Please note that all values here are machine-learned estimates of the indicated method's results, not actual calculations or measurements. Some random noise has been added.

Method: ML-r2SCAN; property: dopant segregation energy (positive if the dopant prefers the semiconductor interior to every interface site); structure: the nickel interstitial at the interface of silicon(110) with an overlayer of yttrium (hcp) (remark: an idealized interface); value: about -1.3 eV.
In the case of Zr on Mo's site next to interstitial Li in 2H-MoS2 (P63/mmc), the binding energy of the complex for neutral pair from neutral constituents (energy cost of separating the pair) from ML-HSE06 is 1.4 eV.
When the V(Ga)–Co(i) center in beta-gallium sesquioxide is treated with ML-HSE06, the binding energy of the complex (neutral pair from neutral constituents, energy cost of separating the pair) is 10.0 eV.
ML-r2SCAN+rVV10 puts the relaxed work of separation (impurity left on the energetically preferred surface) for a film of cadmium(0001) on B-terminated scandium diboride (11-21) (aluminium diboride type) with fluorine impurities at 1.1e15 cm⁻² at the interface (remark: this method has passed no lab check, and failed one on pairs that react) at 0.6 J/m².
What does ML-HSE06 give for the incremental interstitial binding energy of the defect in diamond cubic Si (Fd-3m) made by adding silver at an interstitial site to the Sb4V complex (remark: all defects neutral)? about 2.4 eV.
The table lists the ML-r2SCAN relaxed work of separation for the tin(100)/lithium tantalate (11-20) (lithium niobate type) interface after the addition of chlorine at a coverage of 3/4 ML (remark: not checked against measurements) as about 0.54 J/m².
Result for a Cu substitutional next to a W interstitial defect in Si, ML-HSE06 level, binding energy (positive if they attract) (between neutral defects): 2.1 eV.
Within ML-r2SCAN, the interface segregation energy (referenced to the dopant inside the semiconductor, negative if the best interface site attracts it) for Nb3In on silicon(111) with interstitial oxygen at the interface (remark: an idealized interface) comes to -0.12 eV.
If ML-HSE06 is used for the (Co(Hf)–Br(O)) defect complex in monoclinic HfO₂, the resulting binding energy of the complex for neutral defects (positive if bound) is 5.96 eV.
Property: complex binding energy (isolated defects minus complex) for neutral defects; system: the Coᵢ–Crᵢ complex in aluminum nitride (AlN); ML-HSE06 value: 1.5 eV.
The ML-HSE06 value of the binding energy E_b (neutral defects, energy cost of separating the pair) for the C-P pair (C_i–P_As) in CuAu-I ordered In0.5Ga0.5As (No. 115, ordered arrangement of the alloy atoms) is 1.02 eV.
ML-r2SCAN | the a-Ca0.8Ge0.2O1.2/SiGe(001) heterointerface hosting one cobalt atom in an interstitial position (remark: an idealized interface; a learned potential made the glass) | interface segregation energy | -0.1 eV
In the ML-HSE06 description of a P substitutional on Ge adjacent to interstitial Pt in zincblende Si0.5Ge0.5 (an ordered alloy), the binding energy for neutral pair from neutral constituents (isolated defects minus complex) is about 0.42 eV.
Question: For gallium phosphate (01-12) (berlinite type) covered first with an amount of sulfur equivalent to 0.47 ML and then with platinum(001) (remark: this method failed a lab check: a work of adhesion's change between two substrates), what is the relaxed interfacial work of separation in ML-r2SCAN+rVV10? Answer: 0.37 J/m².
For magnesium(0001) deposited over oxygen at a coverage of 0.15 ML on titanium monoboride (101) (FeB type) (remark: this method has passed no lab check, and failed one on pairs that react), ML-r2SCAN+rVV10 gives the relaxed work of separation (impurity left on the energetically preferred surface) as 2.1 J/m².
